AcMg₂VN₄ [Pmn2₁]
functional: ML-hybrid DFT (HSE06)
electronic contribution to the dielectric constant: 5.6